All results below come from a machine-learned surrogate that estimates what the named method would give; none is a calculation or measurement. Some random noise has been added.

Based on ML-predicted r2SCAN, the interfacial dopant segregation energy for Se substituting for Si located at the SiGe (001)/a-HfO1.22N0.52 boundary (remark: an idealized interface; a learned potential made the glass) is estimated at -1.5 eV.
Note that the ML-predicted r2SCAN interfacial segregation energy for a substitutional B atom at the plane of contact between VGe2 and Ge (110) (remark: an idealized interface) is -0.3 eV.
At the ML-predicted r2SCAN level, the segregation energy per atom (most stable interface position minus a position inside the semiconductor) for Se substituting for Ge at the interface of Ge (001) with an overlayer of CaGe (remark: an idealized interface) is -2.6 eV.
The interfacial dopant segregation energy for the Hf_i defect at the a-Sc0.9Si0.1O1.55/Ge (001) interface (remark: an idealized interface; a learned potential made the glass), according to ML-predicted r2SCAN, is -6.8 eV.
Based on ML-predicted r2SCAN, the segregation energy (minimum dopant energy over interface sites minus its energy within the semiconductor) for an extra S atom between lattice sites placed at the LaGe (relaxed from COD 7222537)-on-SiGe (110) interface (remark: an idealized interface) is estimated at about -4.63 eV.
Modelling the VRh3 (relaxed from COD 1523066)/Ge (001) heterointerface hosting S on a host lattice site (remark: an idealized interface) with ML-predicted r2SCAN, one finds that the segregation energy per atom (most stable interface position minus a position inside the semiconductor) is about -2.5 eV.
For a substitutional Sb atom located at the Si (001)/Y5Ge3 boundary (remark: an idealized interface), the interfacial segregation energy (energy at the preferred interface site, taking the semiconductor interior as zero) expected from ML-predicted r2SCAN is -0.8 eV.
In ML-predicted r2SCAN, the segregation energy associated with the a-Sc0.9Hf0.1O1.55/Si (001) interface with the Ta interstitial (remark: an idealized interface; a learned potential made the glass) is -0.1 eV.
For interstitial Co in the interfacial region of ScIr/Si (110) (remark: an idealized interface), the interfacial segregation energy (energy at the preferred interface site, taking the semiconductor interior as zero) at the ML-predicted r2SCAN level of theory is about -1.22 eV.
Checked the ML-predicted r2SCAN segregation energy per atom (most stable interface position minus a position inside the semiconductor) for Zn occupying one Si site at an interface site in the VSi2/Si (110) stack (remark: an idealized interface) and got -1.4 eV.
With ML-predicted r2SCAN, the best-site segregation energy (interface minus semiconductor interior) for the W_i defect at the plane of contact between Rh and Ge (001) (remark: an idealized interface) is -3.6 eV.
Within the ML-predicted r2SCAN approximation, the solute segregation energy (energy with the dopant at its preferred interface site less that with it in the semiconductor) for one B atom in an interstitial position in the interfacial region of CaGe/Ge (001) (remark: an idealized interface) takes the value about -2.0 eV.
Entry for Ag at an interstitial site at the buried interface of Er-covered Si (001) (remark: an idealized interface): ML-predicted r2SCAN minimum segregation energy (interface minus semiconductor interior, at the most favourable site) = -3.35 eV.
Q: What is the ML-predicted r2SCAN segregation energy (best interface site versus semiconductor bulk, negative values favour pile-up) for an interstitial Ru atom located at the Ge (001)/Au boundary (remark: an idealized interface)? A: about -1.2 eV.
The ML-predicted r2SCAN data give the segregation energy (final minus initial energy as the dopant leaves the semiconductor interior for the best interface site) for the RhSb/Si (001) interface with a single N interstitial (remark: an idealized interface) as -2.0 eV.
